crystal & symmetry & theory & interband ε$_{2}$ at 5 eV \\
\hline
Sc$_{3}$NSe$_{2}$ & C2/c & ML-r²SCAN+rVV10 & 8.8 \\
TaFe9Ge2 & P4/mmm & ML-r²SCAN & 8.39 \\